a-Fe-B-Co-Ta (36 at.% B, 11 at.% Co and 11 at.% Ta, balance Fe); ML-r2SCAN meta-GGA (remark: a learned potential made the glass); mass density: 8.98 g cm⁻³
melt-quenched amorphous Si-B-Zr-O (cation ratio Si:B:Zr = 51:45:4); ML-r²SCAN+rVV10 (remark: a learned potential made the glass); mass density: 2.16 g cm⁻³
melt-quenched amorphous Ga-In-Si-O (cation ratio Ga:In:Si = 52:38:10); ML-r²SCAN+rVV10 (remark: a learned potential made the glass); mass density: 5.60 g cm⁻³
amorphous Hf80La12Ta8 oxide; ML-r²SCAN+rVV10 (remark: a learned potential made the glass); mass density: 8.98 g cm⁻³
melt-quenched amorphous S-Ge-Se-Si (27 at.% Ge, 21 at.% Se and 11 at.% Si, balance S); ML-r²SCAN+rVV10 (remark: a learned potential made the glass); mass density: 3.19 g cm⁻³
melt-quenched amorphous Si<sub>20.3</sub>Al<sub>12.1</sub>B<sub>6.6</sub>O<sub>45.1</sub>N<sub>15.8</sub>; ML-r²SCAN+rVV10 (remark: a learned potential made the glass); mass density: 2.59 g cm⁻³
melt-quenched amorphous Si-B-Ti-P-O (cation ratio Si:B:Ti:P = 70:14:9:7); ML-r²SCAN+rVV10 (remark: a learned potential made the glass); mass density: 2.26 g cm⁻³
melt-quenched amorphous Te-La-Al-Pb-O (cation ratio Te:La:Al:Pb = 47:24:16:13); ML-r²SCAN+rVV10 (remark: a learned potential made the glass); mass density: 5.74 g cm⁻³
melt-quenched amorphous Si-Ca-La-O (cation ratio Si:Ca:La = 62:24:14); ML-r²SCAN+rVV10 (remark: a learned potential made the glass); mass density: 3.24 g cm⁻³
melt-quenched amorphous ITZO (In:Zn:Sn = 41:41:18); ML-r²SCAN+rVV10 (remark: a learned potential made the glass); mass density: 6.44 g cm⁻³
melt-quenched amorphous Si-La-Al-O (cation ratio Si:La:Al = 54:43:3); ML-r²SCAN+rVV10 (remark: a learned potential made the glass); mass density: 4.36 g cm⁻³
amorphous Bi81As15Ga4 oxide; ML-r²SCAN+rVV10 (remark: a learned potential made the glass); mass density: 7.81 g cm⁻³
amorphous Ge34Ag13S53; ML-r²SCAN+rVV10 (remark: a learned potential made the glass); mass density: 4.00 g cm⁻³
amorphous Si81La19 oxide; ML-r²SCAN+rVV10 (remark: a learned potential made the glass); mass density: 3.13 g cm⁻³
melt-quenched amorphous Hf-Si-Al-O (cation ratio Hf:Si:Al = 38:36:26); ML-r²SCAN+rVV10 (remark: a learned potential made the glass); mass density: 5.29 g cm⁻³
melt-quenched amorphous Se-S-Ge (30 at.% S and 27 at.% Ge, balance Se); ML-r²SCAN+rVV10 (remark: a learned potential made the glass); mass density: 3.49 g cm⁻³
melt-quenched amorphous B-Si-Ti-O (cation ratio B:Si:Ti = 55:40:5); ML-r²SCAN+rVV10 (remark: a learned potential made the glass); mass density: 2.07 g cm⁻³
a-Fe-Ta-W (19 at.% Ta and 6 at.% W, balance Fe); ML-r2SCAN meta-GGA (remark: a learned potential made the glass); mass density: 10.99 g cm⁻³
melt-quenched amorphous Si-Al-B-Li-O (cation ratio Si:Al:B:Li = 47:30:19:4); ML-r²SCAN+rVV10 (remark: a learned potential made the glass); mass density: 2.31 g cm⁻³
melt-quenched amorphous Hf-Sr-O (cation ratio Hf:Sr = 86:14); ML-r²SCAN+rVV10 (remark: a learned potential made the glass); mass density: 8.72 g cm⁻³
melt-quenched amorphous Sb-Se-Te (38 at.% Se and 15 at.% Te, balance Sb); ML-r²SCAN+rVV10 (remark: a learned potential made the glass); mass density: 5.53 g cm⁻³
a-Co-Fe-P-Nb (26 at.% Fe, 18 at.% P and 13 at.% Nb, balance Co); ML-r2SCAN meta-GGA (remark: a learned potential made the glass); mass density: 7.90 g cm⁻³
amorphous Ta53Ge25Sr22 oxide; ML-r²SCAN+rVV10 (remark: a learned potential made the glass); mass density: 6.32 g cm⁻³
a-Zn-Mg-Ti (23 at.% Mg and 4 at.% Ti, balance Zn); ML-r2SCAN meta-GGA (remark: a learned potential made the glass); mass density: 5.43 g cm⁻³
melt-quenched amorphous Sc<sub>35</sub>Ta<sub>3.7</sub>B<sub>2.5</sub>O<sub>45.3</sub>N<sub>13.5</sub>; ML-r²SCAN+rVV10 (remark: a learned potential made the glass); mass density: 4.39 g cm⁻³
melt-quenched amorphous Hf<sub>30.6</sub>La<sub>6.1</sub>Al<sub>1.5</sub>O<sub>39.5</sub>N<sub>22.2</sub>; ML-r²SCAN+rVV10 (remark: a learned potential made the glass); mass density: 9.02 g cm⁻³
melt-quenched amorphous Sb-S-Hf-Te (20 at.% S, 12 at.% Hf and 6 at.% Te, balance Sb); ML-r²SCAN+rVV10 (remark: a learned potential made the glass); mass density: 6.15 g cm⁻³
a-Cu<sub>3</sub>La<sub>2</sub>; ML-r2SCAN meta-GGA (remark: a learned potential made the glass); mass density: 7.14 g cm⁻³
melt-quenched amorphous Ga-Nb-Si-O (cation ratio Ga:Nb:Si = 55:34:11); ML-r²SCAN+rVV10 (remark: a learned potential made the glass); mass density: 4.43 g cm⁻³
amorphous W90Si10 oxide; ML-r²SCAN+rVV10 (remark: a learned potential made the glass); mass density: 5.09 g cm⁻³
a-Co-B-Ta (17 at.% B and 14 at.% Ta, balance Co); ML-r2SCAN meta-GGA (remark: a learned potential made the glass); mass density: 10.43 g cm⁻³
melt-quenched amorphous Si<sub>25.1</sub>B<sub>12.4</sub>O<sub>50</sub>N<sub>12.5</sub>; ML-r²SCAN+rVV10 (remark: a learned potential made the glass); mass density: 2.21 g cm⁻³